ML estimates for known or invented materials.

Pt in Fm-3m, dilute Ag solute by ML-r2SCAN → heat of solution from its element 0.1 eV
hafnium metal (Hf) in P63/mmc, #194, isolated Sb impurity by ML-r2SCAN → heat of solution from its element -0.9 eV
carbon (C) in P63/mmc, #194, isolated In impurity by ML-r2SCAN+rVV10 → heat of solution from its element 7.6 eV
Al in Fm-3m, dilute Ba solute by ML-r2SCAN → heat of solution from its element 3.2 eV
Cr in Im-3m, dilute Y solute by ML-r2SCAN → heat of solution from its element 3.2 eV
wolfram (W) in Im-3m, #229, isolated Fe impurity by ML-r2SCAN → heat of solution from its element 1.0 eV
magnesium metal (Mg) in R-3m, #166, isolated Au impurity by ML-r2SCAN+rVV10 → heat of solution from its element -0.9 eV
Mn in P4132, dilute Sc solute by ML-r2SCAN → heat of solution from its element 0.1 eV
elemental bismuth (Bi) in R-3m, #166, isolated Ge impurity by ML-r2SCAN+rVV10 → heat of solution from its element 0.7 eV
elemental antimony (Sb) in C2/m, #12, isolated Sn impurity by ML-r2SCAN+rVV10 → heat of solution from its element 0.0 eV
Ir in Fm-3m, dilute Cu solute by ML-r2SCAN → heat of solution from its element 0.5 eV